Properties predicted by machine learning for real and hypothetical materials (not first-principles results).

Crystal, Functional, Remark, ⟨CN_cation⟩
amorphous Nb51Zr49 oxynitride with 15% N, ML-r2SCAN+rVV10, a learned potential made the glass, 6.05